Y2ZrInO6 (space group P2/m, monoclinic) by ML-DFT-r2SCAN → highest phonon frequency 691 cm-1
Ba2InOsO6 (space group P21/c, monoclinic) by ML-DFT-r2SCAN → highest phonon frequency 769 cm-1
CuIn5Se8 (space group C2, monoclinic) by ML-DFT-r2SCAN → highest phonon frequency 234 cm-1
LiCr5S8 (space group C222, orthorhombic) by ML-DFT-r2SCAN → highest phonon frequency 413 cm-1
Li2TaNbO6 (space group R3, rhombohedral) by ML-DFT-r2SCAN → highest phonon frequency 918 cm-1
Ba2CaCrO6 (space group Fm-3m) by ML-DFT-r2SCAN → highest phonon frequency 762 cm-1
Ca2Zn5Si8O22F2 (space group C2/m) by ML-DFT-r2SCAN → highest phonon frequency 1184 cm-1
Ge4PdPt3Se16 (space group I4/mmm, tetragonal) by ML-r2SCAN+rVV10 → highest phonon frequency 285 cm-1